Crystal & Theory & Remark & Formation energy [eV/atom] \\
\hline
amorphous Cu74Y15Al11 oxynitride with 19% N & ML-r²SCAN+rVV10 & a learned potential made the glass & -1.62 \\
a-Ta$_{18.8}$La$_{7.2}$Si$_{5.3}$O$_{68.6}$ & ML-r²SCAN+rVV10 & a learned potential made the glass & -3.21 \\
amorphous Si42Mo40La15Hf3 oxynitride with 46% N & ML-r²SCAN+rVV10 & a learned potential made the glass & -2.06 \\
a-Ge$_{22}$Si$_{6.5}$Al$_{5.8}$O$_{65.7}$ & ML-r²SCAN+rVV10 & a learned potential made the glass & -2.16 \\